* tetragonal SnMgTl2Se4 (I-42m, #121): ML-r²SCAN index of refraction (n) 2.82